Predictions of a model fitted to DFT (not calculations)

## As4 S6 (#11)
ML-HSE06 results
estimated bandgap: 1.45 eV